Provenance: each value below was estimated by a machine-learned model emulating the named method, and none was calculated or measured. Some random noise has been added.

Going by estimated r2SCAN, the relaxed work of adhesion for an overlayer of Ni(111) on HfSiO4(100) (zircon structure) with H at 2.6 atoms per nm² at the buried interface (remark: not checked against measurements) should be 0.72 J/m2.
Estimated r2SCAN puts the dopant segregation energy (best interface site relative to the semiconductor interior, negative if the interface is preferred) for one C atom in an interstitial position at the Ge(111) face beneath a layer of C49-TiSi2 (remark: an idealized interface) at -3.2 eV.
Using estimated HSE06, we find that the pair dissociation energy (energy needed to split the neutral pair into isolated neutral defects) for the Sc interstitial directly beside an interstitial Na atom in silicon is 1.0 eV.
With the estimated r2SCAN functional, the solute segregation energy (energy with the dopant at its preferred interface site less that with it in the semiconductor) for Cu at an interstitial site at the interface of Si(001) with an overlayer of amorphous Al2Ti2O7 (remark: an idealized interface; a learned potential made the glass) works out to -0.38 eV.
As for the O interstitial at the junction of Mo and Ge(001) (remark: an idealized interface), the segregation energy (negative when the best interface site is more stable than a site inside the semiconductor) with estimated r2SCAN comes out at -0.9 eV.
For α-MoB-type WB(112) coated with NiAl(110), with 7.8 atoms/nm² of Mn at the boundary (remark: this method has passed no lab check, and failed one on pairs that react), we find the estimated r2SCAN+rVV10 work of adhesion (energy per area to part the interface into relaxed surfaces, leaving the impurity where the energy is lower) to be 3.9 J/m².
Estimated vacancy-dopant cluster binding energy (amount by which the neutral cluster lies below all its isolated neutral parts) for a vacancy whose nearest neighbours include two Sn and two Al in Si (estimated HSE06): about 3.8 eV.
The estimated HSE06 number for the neutral-state binding energy of substitutional Al on the Ge site directly beside the Ru-on-Si substitution in SiGe (F-43m) is -0.1 eV.
The predicted relaxed separation work (lower of the values for leaving the impurity on the film or on the substrate) for W(110) bonded to MgO(001) (rock salt structure) with an amount of Cl equivalent to 1 ML in between (remark: this method failed a lab check: a work of adhesion's change between two substrates), using estimated r2SCAN+rVV10, is about 1.0 J/m2.
The estimated r2SCAN+rVV10 functional places the relaxed film-substrate work of separation for an interface holding H at an areal density of 1.9 nm^-2 between Au(001) and rutile-type ZnF2(110) (remark: this method failed a lab check: a work of adhesion's change between two substrates) at 0.59 J/m².
Next is a single Al interstitial in the interfacial region of YSb/Ge(001) (remark: an idealized interface), where estimated r2SCAN puts the segregation energy (final minus initial energy as the dopant leaves the semiconductor interior for the best interface site) at -1.65 eV.
With the estimated r2SCAN functional, the segregation energy for the N-on-Si substitution at an interface site in the Hf2Cu/Si(001) stack (remark: an idealized interface) works out to -3.20 eV.
Method: estimated HSE06; property: incremental binding energy (separate cluster and interstitial minus the combined complex, all neutral); structure: the Sb2V cluster in Ge (Fd-3m) after capturing interstitial W; value: 2.1 eV.
With the estimated r2SCAN functional, the segregation energy (negative when the best interface site is more stable than a site inside the semiconductor) for the Au_i defect located at the Si(111)/ScPt3 boundary (remark: an idealized interface) works out to about -1.61 eV.
